{"formula": "C2/m As2Te3(100) covered by Pa-3 RuS2(100)", "xc": "ML-r²SCAN+rVV10 with HSE06 band edges", "conduction offset (film less substrate) [eV]": 0.27}
{"formula": "NiRh2Mg3", "sg": "P4/mmm, No. 123", "xc": "ML-DFT (r2SCAN)", "width of hyperbolic range [eV]": 0.000}